Surrogate-model predictions

Task: estimate the estimated r²SCAN+rVV10 result for the cubic LaMg$_{2}$(111)/cubic ZrRu(111) interface.
Answer: work per unit area to separate the interface into two free surfaces 3.3 J m-2

Q: What does estimated r²SCAN+rVV10 give for the orthorhombic Nb$_{5}$B$_{6}$(010)/hexagonal Zn(0001) interface?
A: The work per unit area to separate the interface into two free surfaces is 3.3 J m-2.

Q: What does estimated r²SCAN+rVV10 give for the hexagonal Sm(0001)/trigonal CaIr$_{2}$P$_{2}$(10$\bar{1}$0) interface (remark: this method failed a lab check: work of separation)?
A: The work per unit area to separate the interface into two free surfaces is 2.8 J m-2.

Task: estimate the estimated r²SCAN+rVV10 result for Fm-3m Rh(100) on Pa-3 MgTe2(100) (remark: this method failed a lab check: work of separation).
Answer: work per unit area to separate the interface into two free surfaces 2.4 J m-2

Task: estimate the estimated r²SCAN+rVV10 result for Pm-3m FeRh(110) on C2/m Ta2Te3(20-1).
Answer: work per unit area to separate the interface into two free surfaces 1.2 J m-2

Task: estimate the estimated r²SCAN+rVV10 result for the tetragonal Ta$_{2}$Ni(110)/hexagonal K$_{3}$P(0001) interface (remark: this method failed a lab check: work of separation).
Answer: work per unit area to separate the interface into two free surfaces 1 J m-2

Q: What does estimated r²SCAN+rVV10 give for the trigonal Ni$_{2}$In$_{3}$(10$\bar{1}$0)/monoclinic MgMoO$_{4}$(110) interface (remark: this method failed a lab check: work of separation)?
A: The work per unit area to separate the interface into two free surfaces is 0.6 J m-2.

Task: estimate the estimated r²SCAN+rVV10 result for the TaN(10$\bar{1}$0) (P$\bar{6}$m2)/cubic Li$_{2}$Te(111) interface (remark: this method failed a lab check: work of separation).
Answer: work per unit area to separate the interface into two free surfaces 0.5 J m-2

Q: What does estimated r²SCAN+rVV10 give for P63/mmc SrAgP(10-10) on R-3m KHoS2(10-14)?
A: The work per unit area to separate the interface into two free surfaces is 0.8 J m-2.

Q: What does estimated r²SCAN+rVV10 give for the Heusler Co$_{2}$MnGe(100)/cubic ScAs(100) interface?
A: The work per unit area to separate the interface into two free surfaces is 3.4 J m-2.

Task: estimate the estimated r²SCAN+rVV10 result for the cubic YB$_{6}$(111)/cubic CoSi$_{2}$(111) interface.
Answer: work per unit area to separate the interface into two free surfaces 2.3 J m-2

Task: estimate the estimated r²SCAN+rVV10 result for the tetragonal ZnGeAs$_{2}$(110)/cubic PbTe(110) interface.
Answer: work per unit area to separate the interface into two free surfaces 0.5 J m-2

Q: What does estimated r²SCAN+rVV10 give for the tetragonal Nb$_{5}$Ge$_{3}$(211)/rhombohedral NaInS$_{2}$(10$\bar{1}$1) interface (remark: this method failed a lab check: work of separation)?
A: The work per unit area to separate the interface into two free surfaces is 1.1 J m-2.

Task: estimate the estimated r²SCAN+rVV10 result for Im-3m Na(100) on P4/mmm CoPt(001).
Answer: work per unit area to separate the interface into two free surfaces 2 J m-2

Task: estimate the estimated r²SCAN+rVV10 result for the hcp Er(0001)/hexagonal NbB$_{2}$(10$\bar{1}$1) interface.
Answer: work per unit area to separate the interface into two free surfaces 3.5 J m-2

Task: estimate the estimated r²SCAN+rVV10 result for the tetragonal Zr$_{9}$S$_{2}$(101)/trigonal SiO$_{2}$(10$\bar{1}$0) interface (remark: this method failed a lab check: work of separation).
Answer: work per unit area to separate the interface into two free surfaces 3.3 J m-2